Estimates, from a fitted model

Columns: ML-estimated a-axis lattice constant [nm]; ML-estimated volume modulus [gigapascals]; ML-estimated heat of formation [eV/atom]; ML-estimated melting point [K]; ML-estimated atomic volume [Å^3]
SnCo2O3F2 (P31m), 0.5237 130 -1.90 1524 11.46
Li3TlF6 (I4/mmm), 0.5493 50 -2.65 871 11.15
Ru0.93Co0.07Ge (ruthenium cobalt germanide) (P2_13), 0.5678 190 -0.31 1642 14.19
NdOs3.8Ru0.2As12 (neodymium osmium ruthenium arsenide) (Im-3), 0.876 150 -0.42 1662 18.18
CaHF (calcium hydride fluoride) (P4/nmm), 0.4013 60 -2.45 1401 13.26
Ho0.56Sm0.44VO4 (holmium samarium vanadium oxide) (I4_1/amd), 0.725 130 -3.17 2005 13.63
Ca2Ag4As3 (calcium silver arsenide) (P-62m), 0.740 69 -0.54 1328 20.5
SH4Pb2(ClSe2)2 (P4mm), 0.763 22 -0.41 577 20.5